ML estimates for real and hypothetical materials:

According to ML-r2SCAN meta-GGA, LiY4Mg5Zn8Ir10 (space group P4/mmm, no. 123) has a lowest plasmon of 13.9 eV.
According to ML-r2SCAN meta-GGA, TmSc4Ag5 (space group P4/mmm, no. 123) has a lowest plasmon of 11.2 eV.
According to ML-r2SCAN meta-GGA, VNiAgIr17Ru2 (space group P63/mmc, no. 194) has a lowest plasmon of 15.3 eV.
According to ML-r2SCAN meta-GGA, Ga30Ag3Pt10Rh2 (space group I-42m, no. 121) has a lowest plasmon of 15.1 eV.
According to ML-r2SCAN meta-GGA, Pr2ZrIr (space group P4/nmm, no. 129) has a lowest plasmon of 12.2 eV.
At the ML-r2SCAN meta-GGA level, ZrRu2 (space group Fddd, no. 70) shows a lowest plasmon of 11.1 eV.
According to ML-r2SCAN meta-GGA, AuSi2 (space group I4/mcm, no. 140) has a lowest plasmon of 16.5 eV.
At the ML-r2SCAN meta-GGA level, Ca4SiGa3 (space group Pmm2, no. 25) shows a lowest plasmon of 12.3 eV.
According to ML-r2SCAN meta-GGA, NiGaSi (space group P4/mbm, no. 127) has a lowest plasmon of 18.1 eV.
According to ML-r2SCAN meta-GGA, Sr2TcB6 (space group P6/mmm, no. 191) has a lowest plasmon of 15.9 eV.
According to ML-r2SCAN meta-GGA, Ni8GeP2 (space group Immm, no. 71) has a lowest plasmon of 20.2 eV.
According to ML-r2SCAN meta-GGA, Ac3CO2 (space group P321, no. 150) has a lowest plasmon of 8.2 eV.